compound	space group	method	predicted direct band gap [eV]
As4 In2 Mg1 Si1	I-42m, #121	ML-HSEsol	1.40